At the ML-r2SCAN+U level, Hf3ZrCr4F24 (space group Cm) shows a modulus of rigidity of 22.9 GPa.
At the ML-r²SCAN level, the yttrium gold germanide Y₂Au₅Ge₃ (space group No. 36) shows a plasma energy of 2.93 eV.